Estimates from a network trained on simulations (not simulated directly)

At the ML-r2SCAN level, CaHf3Fe (Pm-3m, cubic) shows a transport spin polarization Pt of 9 %.